# Output of a DFT surrogate for materials that may not exist (not simulated directly)

[ML-r2SCAN meta-GGA] InIrRu (space group Ima2): plasma frequency = 3.44 eV
[ML-r2SCAN meta-GGA] Y3PdSb8 (space group R3m): plasma frequency = 3.14 eV
[ML-r2SCAN meta-GGA] Sr2Cu3GaSn4 (space group P-4m2): plasma frequency = 4.54 eV
[ML-r2SCAN+rVV10] CrTa2Te6 (space group C2/m): plasma frequency = 2.16 eV
[ML-r2SCAN meta-GGA] BaHf2AgAu4 (space group R-3m): plasma frequency = 3.33 eV
[ML-r2SCAN meta-GGA] HfScAl4Zn2Pt2 (space group P4/nmm): plasma frequency = 4.24 eV
[ML-r2SCAN meta-GGA] BaIn2Sn6 (space group C2/m): plasma frequency = 4.11 eV
[ML-r2SCAN meta-GGA] Sr5PtPd (space group P21/m): plasma frequency = 1.93 eV
[ML-r2SCAN meta-GGA] Y6BiSbAs2Se5 (space group C2/m): plasma frequency = 1.73 eV
[ML-r2SCAN meta-GGA] Al3Cu (space group Pmmn): plasma frequency = 7.08 eV
[ML-r2SCAN meta-GGA] Li3Si (space group P2/m): plasma frequency = 3.55 eV
[ML-r2SCAN, from the Fermi surface] Hf6SnGeC4 (space group I4/m): mean plasma frequency = 3.98 eV
[ML-r2SCAN meta-GGA] TlInB4Rh6 (space group P6/mmm): plasma frequency = 3.99 eV
[ML-r2SCAN+rVV10] Rb3PaPu2S6 (space group C2/m): plasma frequency = 0.48 eV
[ML-r2SCAN meta-GGA] La5Mg2Pt (space group P4/mmm): plasma frequency = 2.99 eV
[ML-r2SCAN meta-GGA] Hf2TiAs2 (space group Cmc21): plasma frequency = 2.32 eV
[ML-r2SCAN meta-GGA] Al7O9 (space group P21/m): plasma energy in r2SCAN = 2.50 eV
[ML-r2SCAN meta-GGA] Y2In2Bi3Ir (space group P4/mmm): plasma frequency = 4.70 eV
[ML-r2SCAN meta-GGA] SrPdZn2Si (space group Imm2): plasma frequency = 5.14 eV
[ML-r2SCAN meta-GGA] Y2Ge2As2IrRh7 (space group I4/mmm): plasma frequency = 3.25 eV
[ML-r2SCAN+U] CuMg14MnO16 (space group Pmmm): plasma frequency = 1.08 eV
[ML-r2SCAN meta-GGA] CaAg9In2 (space group R-3m): plasma frequency = 5.28 eV
[ML-r2SCAN meta-GGA] Au4Zn5Al (space group C2/m): plasma frequency = 7.13 eV
[ML-r2SCAN, from the Fermi surface] ScTiRu4 (space group P4/nmm): mean plasma frequency = 4.41 eV
[ML-r2SCAN meta-GGA] La2MgZnRh6 (space group I212121): plasma frequency = 2.79 eV
[ML-r2SCAN meta-GGA] TiYCaCu (space group I-4m2): plasma frequency = 2.22 eV
[ML-r2SCAN meta-GGA] Ti4TaSnN2 (space group P-6m2): plasma frequency = 3.84 eV
[ML-r2SCAN meta-GGA] Sb2Ir3InGa4 (space group P-4m2): plasma frequency = 4.58 eV
[ML-r2SCAN meta-GGA] Ti3Re2Au (space group P4/mmm): plasma frequency = 4.43 eV
[ML-r2SCAN+rVV10] Pr3Sb2As (space group Immm): plasma frequency = 1.60 eV
[ML-r2SCAN meta-GGA] Fe3Ni9Sn4Bi8 (space group Cmcm): plasma frequency = 2.86 eV
[ML-r2SCAN meta-GGA] Sr6V2Rh (space group I213): plasma frequency = 1.43 eV